Surrogate-model predictions

* rhombohedral lanthanum aluminate, barium interstitial migration, 2+ charge state: surrogate DFT (r2SCAN) migration barrier 2.01 eV
* HfO2 [Pca21], N on O's site next to Re on Hf's site: ML-estimated hybrid DFT (HSE06) pair binding energy for Fermi level at the host's own trapped hole's level (> 0 is attractive) -2.39 eV
* InGaZnO4 [P2/m], Se on O's site next to Ti on Ga's site, an ordered alloy: ML-predicted hybrid DFT (HSE06) pair binding energy for neutral defects (> 0 is attractive) -0.11 eV
* zincite (zinc oxide), P_O–Ag_Zn complex: ML-estimated hybrid DFT (HSE06) (remark: shallow levels aren't counted) transition level ε(2+/0) measured from the VBM 1.15 eV
* rutile SnO2 [P42/mnm], C on O's site next to Ga on Sn's site: surrogate hybrid DFT (HSE06) pair binding energy for neutral defects (> 0 is attractive) 3.69 eV
* zinc-blende aluminum arsenide, vacancy-assisted diffusion of substitutional sulfur on arsenic sites, neutral charge state: surrogate hybrid DFT (HSE06) migration barrier 2.55 eV
* monoclinic zirconia, Sn_Zr–Mg_Zr complex: ML-hybrid DFT (HSE06) (remark: shallow levels aren't counted) transition level ε(0/2-) measured from the VBM 1.46 eV
* diamond cubic silicon, Fe_i–Pt_Si complex: ML-estimated hybrid DFT (HSE06) (remark: shallow levels aren't counted) transition level ε(+/0) measured from the VBM 0.46 eV
* ordered Hf0.5Zr0.5O2 [Pc], La_Hf–In_Hf complex, modeled as an ordered alloy: estimated hybrid DFT (HSE06) (remark: shallow levels aren't counted) transition level ε(2+/+) measured from the VBM 0.4 eV
* zinc-blende gallium arsenide, Nb_Ga–Cd_Ga complex: surrogate hybrid DFT (HSE06) pair binding energy for Cd_Ga⁻ + Nb_Ga²⁺ -> (Cd_Ga-Nb_Ga)⁺ (> 0 is attractive) 0.6 eV
* β-Ga2O3 [C2/m], Cu on Ga's site next to Hf on Ga's site: ML-hybrid DFT (HSE06) pair binding energy for neutral defects (> 0 is attractive) 3.03 eV
* alpha-quartz silica, interstitial vanadium atom complexed with an interstitial hydrogen atom: ML-hybrid DFT (HSE06) pair binding energy for H_i⁻ + vanadium_i⁺ -> (H_i-vanadium_i)⁰ (> 0 is attractive) 2.47 eV
* 4H-silicon carbide [P63mc], F_i–Co_i complex: surrogate hybrid DFT (HSE06) pair binding energy for Co_i⁰ + F_i⁻ -> (Co_i-F_i)⁻ (> 0 is attractive) 0.54 eV
* HfSiO4 [I41/amd], C on Si's site next to interstitial N: ML-predicted hybrid DFT (HSE06) pair binding energy for C_Si⁺ + N_i²⁺ -> (C_Si-N_i)³⁺ (> 0 is attractive) 2.53 eV
* α-beryllium oxide, V_Be–Ti_Be complex: ML-hybrid DFT (HSE06) pair binding energy for Ti_Be²⁺ + V_Be²⁻ -> (Ti_Be-V_Be)⁰ (> 0 is attractive) 3.04 eV
* carbon (C) [Fd-3m], Pd_C–B_C complex: ML-predicted hybrid DFT (HSE06) pair binding energy for B_C⁻ + Pd_C⁺ -> (B_C-Pd_C)⁰ (> 0 is attractive) 1.82 eV